All values below are estimates from a machine-learned model of what the named method would give, not calculations or measurements. Some random noise has been added.

When the Cd_W substitutional defect as a nearest neighbour of Mn substituting for W in 1L-WSe2 is treated with ML-estimated HSE06, the defect-pair binding energy (all species neutral, positive for attraction) is 1.4 eV.
For one Bi atom in place of a host Si atom located at the SiGe(110)/RuO2 boundary (remark: an idealized interface), ML-estimated r2SCAN gives the energy of segregation (dopant at the optimal interface site minus dopant in the semiconductor) as -1.0 eV.
For the Au(001)/IrSi(011) (MnP type) interface after the addition of S at 1/2 monolayer coverage (remark: not checked against measurements), the relaxed work of adhesion at the ML-estimated r2SCAN level of theory is 0.7 J/m^2.
Q: What is the ML-estimated HSE06 binding energy E$_{b}$ (neutral defects, positive if bound) for a pair made of Li replacing Zn and Se replacing O in wurtzite ZnO? A: 0.7 eV.
Question: For O at an interstitial site trapped by a vacancy decorated with four B on adjacent substitutional sites in diamond-cubic germanium, what is the capture energy (drop in energy on adding one neutral interstitial to the neutral cluster) in ML-estimated HSE06? Answer: 3.0 eV.
We consider the vacancy-centred P3TeV cluster in diamond-cubic Ge (Fd$\bar{3}$m), for which the ML-estimated HSE06 vacancy-dopant cluster binding energy (amount by which the neutral cluster lies below all its isolated neutral parts) is 6.6 eV.
Going by ML-estimated r2SCAN, the relaxed interfacial work of separation for Nb(110) in contact with Zr-terminated CaZrO3(010) (orthorhombic perovskite type) across an interface containing 10.1 atoms of P per square nanometre (remark: not checked against measurements) should be 0.4 J/m^2.
With the ML-estimated r2SCAN functional, the relaxed interfacial work of separation for Nb(110) on HfSi(210) (FeB type) with 0.43 ML of N between them (remark: not checked against measurements) works out to 3.2 J/m^2.
Turning to interstitial N next to interstitial Zr in h-BN (P63/mmc), the ML-estimated HSE06 binding energy (neutral defects, positive means attraction) amounts to about 4.7 eV.
Applied to a pair made of F substituting for O and P substituting for Hf in o-hafnium oxide (Pca2$_1$, #29), ML-estimated HSE06 gives the binding energy (positive if they attract) (between neutral defects) as about 1.2 eV.
The ML-estimated HSE06 data give the E_b for neutral pair from neutral constituents (energy released on pairing) for a substitutional arsenic dopant complexed with the silver interstitial in diamond cubic Si as about -0.1 eV.
